Machine-learning estimates, not calculations

With surrogate r2SCAN+rVV10, we obtain for Tc(10-11)/Tm(10-11) a work of interfacial separation of 3.88 J/m².

Calculations on TlI(010)/MgB9N(0001) with surrogate r2SCAN+rVV10 yield a work of interfacial separation of 0.58 J/m².